Estimated by a model fitted to DFT

## Fm-3m NaCl(100) on Fm-3m LiBr(100)
ML-estimated r2SCAN+rVV10 results
work of separation: 0.5 J/m²

## HfIr3(111) on top of ThIr5(0001)
ML-estimated r2SCAN+rVV10 results
work of separation: 5.7 J/m²

## Pd(111) on top of ScTe(10-11)
ML-estimated r2SCAN+rVV10 results
work of separation: 3.6 J/m²

## YGe3(001) on top of InN(0001)A
ML-estimated r2SCAN+rVV10 results
remark: this method failed a lab check: work of separation
work of separation: 2.2 J/m²

## R-3m B13C2(01-12) on Pm-3m TlCl(100)
ML-estimated r2SCAN+rVV10 results
remark: this method failed a lab check: work of separation
work of separation: 0.7 J/m²

## MoSi2(101) on top of HfSi2(010)
ML-estimated r2SCAN+rVV10 results
work of separation: 3.2 J/m²

## LaPt2(110) on top of Sr2Nb2O7(010)
ML-estimated r2SCAN+rVV10 results
remark: this method failed a lab check: work of separation
work of separation: 1.4 J/m²

## Ti3Al(10-10) on top of Ni(111)
ML-estimated r2SCAN+rVV10 results
work of separation: 4.7 J/m²

## CuS2(100) on top of WC(10-11)
ML-estimated r2SCAN+rVV10 results
work of separation: 2.7 J/m²

## Hf(10-10) on top of AgI(100)
ML-estimated r2SCAN+rVV10 results
remark: this method failed a lab check: work of separation
work of separation: 1.9 J/m²

## HfSe2(0001) on top of MgSb2O6(001)
ML-estimated r2SCAN+rVV10 results
work of separation: 0.3 J/m²

## LaGaO3(100) on top of DyNiSb(110)
ML-estimated r2SCAN+rVV10 results
work of separation: 1.5 J/m²

## YGa2(10-11) on top of ThSe(100)
ML-estimated r2SCAN+rVV10 results
work of separation: 1.3 J/m²

## Cmcm HfGe2(021) on F-43m InAs(110)
ML-estimated r2SCAN+rVV10 results
remark: this method failed a lab check: work of separation
work of separation: 0.9 J/m²

## InTe(100) on top of LiTl(100)
ML-estimated r2SCAN+rVV10 results
work of separation: 1 J/m²

## Ba2PCl(0001) on top of Na2HgO2(001)
ML-estimated r2SCAN+rVV10 results
work of separation: 0.1 J/m²

## PdAs2(111) on top of Ge4As2Te7(0001)
ML-estimated r2SCAN+rVV10 results
remark: this method failed a lab check: work of separation
work of separation: 0.9 J/m²

## AuSn4(001) on top of YCuO2(10-10)
ML-estimated r2SCAN+rVV10 results
remark: this method failed a lab check: work of separation
work of separation: 0.6 J/m²

## ScAl3(100) on top of SrHg(100)
ML-estimated r2SCAN+rVV10 results
work of separation: 2.1 J/m²

## ThTe(110) on top of NiAl(110)
ML-estimated r2SCAN+rVV10 results
work of separation: 2.1 J/m²

## ThSe2(100) on top of cubic C(100)
ML-estimated r2SCAN+rVV10 results
work of separation: 1.7 J/m²

## P63/mmc InGaO3(11-20) on Pm-3m CsCl(110)
ML-estimated r2SCAN+rVV10 results
work of separation: 0.7 J/m²

## Ta5B6(010) on top of NbRu(101)
ML-estimated r2SCAN+rVV10 results
work of separation: 6 J/m²

## ScSb(100) on top of Al5C3N(0001)
ML-estimated r2SCAN+rVV10 results
remark: this method failed a lab check: work of separation
work of separation: 0.7 J/m²